Surrogate-model predictions

HfO2 in Pca21, Be interstitial next to the Mn_Hf substitutional defect by ML-estimated HSE06 (remark: shallow levels aren't counted) -> transition level for +2/+1 relative to the VBM 1.48 eV
SiC in F-43m, Mn hopping via vacancies, 3C, on C's site, paired with a vacancy of C, charge +2 by surrogate r2SCAN -> energy barrier for diffusion (excluding formation) 5.4 eV
zinc-blende GaSb, substitutional Be on the Ga site and P substituting for Sb on neighbouring sites by surrogate HSE06 -> binding energy for all-neutral constituents -0.04 eV
beta-Si3N4, Be on Si's site next to a vacancy of Si by estimated HSE06 (remark: shallow levels aren't counted) -> transition level above valence band (-1/-2) 1.68 eV
molybdenite (MoS2) in P63/mmc, Fe_Mo-C_i pair by ML-HSE06 -> binding energy for all-neutral constituents 0.41 eV
wurtzite AlN, Na on the Al site next to a Ni atom at an interstitial site by ML-HSE06 (remark: shallow levels aren't counted) -> energy of the +1/0 transition below the conduction band bottom 4.68 eV
wurtzite BeO, Cl_O-V_O pair in the -1 charge state by estimated HSE06 -> migration barrier 5.64 eV
alpha-Al2O3, substitutional Sn on the Al site directly beside the Ni_Al substitutional defect by ML-HSE06 (remark: shallow levels aren't counted) -> transition level above valence band (0/-1) 6.09 eV
rutile SnO2 in P42/mnm, Be_Sn substitution paired with Ni replacing a Sn atom by estimated HSE06 -> pair binding energy for a Fermi level at the valence band's top 0.82 eV
AlAs, mobile interstitial S, q = +1, zinc-blende by surrogate HSE06 -> migration barrier 1.26 eV
β-Ga2O3 in C2/m, N replacing an O atom beside substitutional C on the O sublattice by ML-predicted HSE06 -> complex binding energy for total charge +3 3.25 eV
wurtzite GaN, O_N-Ti_Ga pair by surrogate HSE06 -> binding energy (positive if they attract) (Fermi level at the conduction band's bottom) 0.24 eV
m-ZrO2, single N interstitial as a nearest neighbour of W at a site normally held by Zr by ML-HSE06 (remark: shallow levels aren't counted) -> +1/0 thermodynamic level (from VBM) 2.95 eV
Si in Fd-3m, vacancy-mediated Na diffusion, diamond-cubic, on Si's site, paired with a vacancy of Si, charge -2 by ML-r2SCAN -> migration enthalpy 2.41 eV
HfZrO4 in Pc, P-on-Zr substitution in the first coordination shell of one Zn atom in place of a host Zr atom, an ordered alloy by ML-estimated HSE06 -> charge-conserving binding energy for P_Zr(+1) + Zn_Zr(0) → P_Zr–Zn_Zr(+1) 0.94 eV
α-Ge, nearest-neighbour configuration of the P-on-Ge substitution and one Li atom in an interstitial position by ML-HSE06 (remark: shallow levels aren't counted) -> energy of the +2/0 transition below the conduction band bottom 0.2 eV
rutile (titanium dioxide), pair made of a Ba-on-Ti substitution and the vanadium interstitial by surrogate HSE -> pair binding energy for neutral defects (energy cost of separating the pair) 4.16 eV
HfSiO4 in I41/amd, Si on the Hf site next to a W_Si substitution by ML-estimated HSE06 (remark: shallow levels aren't counted) -> -2/-3 level relative to the VBM 6.52 eV
InGaZnO4 in P2/m, complex of a Sn_In substitution and a Co_i interstitial, an ordered alloy by estimated HSE06 -> binding energy when E_F lies at the conduction band's bottom -0.44 eV
diamond, Au_C-Ti_C pair by ML-HSE06 -> binding energy (attraction positive) for Au_C(+1) + Ti_C(0) → Au_C–Ti_C(+1) 3.71 eV
tetragonal SrTiO3 in I4/mcm, nearest-neighbor pair of a W_Sr substitution and Sc substituting for Ti by ML-HSE06 -> pair binding energy for a Fermi level at the host's own trapped hole's level 0.3 eV
rock-salt MgO, substitutional sodium on the magnesium sublattice beside carbon replacing an oxygen atom by estimated HSE06 (remark: shallow levels aren't counted) -> ε(+1/0) − E_V 2.73 eV
bixbyite In2O3, nearest-neighbour configuration of one Hf atom in place of a host In atom and interstitial Cr by ML-HSE06 -> fixed-charge binding energy (q = +2) -0.37 eV
ZB GaAs, Si on the As sublattice as a nearest neighbour of the Ca_Ga substitutional defect by estimated HSE06 -> energy lowering upon pairing, Ca_Ga(-1) + Si_As(-1) + h⁺ → Ca_Ga–Si_As(-1) -0.04 eV
rutile GeO2, Ga-on-Ge substitution as a nearest neighbour of the I-on-O substitution by ML-estimated HSE06 -> binding energy of the complex formed via Ga_Ge(-1) + I_O(+1) → Ga_Ge–I_O(0) 0.71 eV